crystal	symmetry	method	remark	result
Y3Hf2Ti3Sb6	P4/nmm	ML-r2SCAN+rVV10	-	Drude plasma energy ħΩ_p 2.55 eV
CoFeCuGe2	Pmma, No. 51	ML-DFT (r2SCAN)	-	estimated band gap 0.00 eV
crystalline Mo3Ru–amorphous Al2O3 interface, with 4.5 O/nm² at the interface	-	ML-DFT (r2SCAN)	a learned potential made the glass; this method failed a lab check	effective work function of the metal on the dielectric 4.69 eV
Y(0001) on ZrO2(111) (baddeleyite structure)	-	ML-r2SCAN+rVV10	this method failed a lab check	ideal work of separation 2.09 J m⁻²
film of YGa6 on Si (001), with Y segregated at the interface	-	ML-r2SCAN with HSE06 band edges	this method failed a lab check	φBn 0.20 eV
Ba4Se2Au3	Immm, No. 71	ML-DFT (r2SCAN)	-	shear modulus G 17.0 GPa
monolayer BiOBr on Pt(100)	-	ML-r2SCAN+rVV10 with HSE06 band edges	this method failed a lab check	φBn -0.15 eV
Ac(OH)2Br	P2_1/m, No. 11	ML-hybrid DFT (HSE06)	-	ion-clamped dielectric constant 3.30
Sm3ThTi18Ga6N7	P-4m2, No. 115	ML-r2SCAN, quasi-harmonic to first order	-	direction-averaged linear expansion coefficient αL(300 K) computed with the r2SCAN functional 7.5 ppm/K
Fe4WSO12	P21/c	ML-DFT (r2SCAN)	-	optical dielectric constant calculated with r2SCAN 5.47
NaGe2Se3	P-1, No. 2	ML-r2SCAN+rVV10	-	K0 22.2 GPa
ordered Hg2GeSe3.5S0.5	Cm, No. 8	ML-hybrid DFT (HSE06)	-	estimated band gap 1.19 eV